Estimates for ideal, clean interfaces

Calculations on an As$_{2}$Se$_{3}$(010)/CsF(100) stack with ML-r2SCAN+rVV10 yield a work of separation of 0.25 J/m^2.
Calculations on a BaNiF$_{6}$(10$\bar{1}$0)/Ca$_{2}$V$_{2}$O$_{7}$(101) stack with ML-r2SCAN+rVV10 yield a work of separation of 0.81 J/m^2.
With ML-r2SCAN+rVV10, we obtain for a Nb(110)/monoclinic MoO$_{2}$(10$\bar{1}$) stack a work of separation of 3.55 J/m^2.
Calculations on Cu$_{3}$Au(111)/AlN(11$\bar{2}$0) with ML-r2SCAN+rVV10 (remark: this method failed its lab check) yield a work of separation of 1.63 J/m^2.
With ML-r2SCAN+rVV10, we obtain for Fd-3m TiW(111) [bcc (111)] on Fm-3m Al(110) a work of separation of 4.35 J/m^2.
Calculations on a Hf$_{3}$AlN(001)/Al(110) stack with ML-r2SCAN+rVV10 yield a work of separation of 2.75 J/m^2.
Calculations on CuZn(110)/TaC(110) with ML-r2SCAN+rVV10 (remark: this method has passed no lab check, and failed one on pairs that react) yield a work of separation of 3.44 J/m^2.
With ML-r2SCAN+rVV10, we obtain for a Pt$_{5}$Se$_{4}$(001)/CsCl(110) stack (remark: this method failed a lab check: work of separation) a work of separation of 0.39 J/m^2.
With ML-r2SCAN+rVV10, we obtain for a Cu(111)/V$_{2}$C(110) stack a work of separation of 3.78 J/m^2.
With ML-r2SCAN+rVV10, we obtain for I4/mcm Mo5Ge3(110) on I4/mcm W5Si3(110) a work of separation of 5.05 J/m^2.
Calculations on a Zr$_{5}$Si$_{3}$(10$\bar{1}$1)/Na$_{2}$S(111) stack with ML-r2SCAN+rVV10 (remark: this method failed a lab check: work of separation) yield a work of separation of 0.92 J/m^2.
With ML-r2SCAN+rVV10, we obtain for P63/mmc Tc(0001) on Pm-3m YPt3(111) a work of separation of 4.03 J/m^2.